Output of a DFT surrogate for materials that may not exist (not calculations).

CeSi3B in Pm-3m, cubic
functional: ML-r2SCAN
reflectance at 550 nm: 54.8 %